Estimates, from a fitted model

Each compound, then its ML-estimated energy of formation [eV atom⁻¹]
Al$_2$Se$_2$S (R-3m, rhombohedral), -1.2
BaTiN2 (P4/nmm), -1.5
CeSn2, -0.68
TaH3 (R-3), -0.01
Mo0.9Pt1.1, -0.31
Fe$_4$C$_3$, 0.07
Ta$_2$Mo$_2$S$_{11}$, -0.77
CBr$_3$ (Pmmn, orthorhombic), 0.00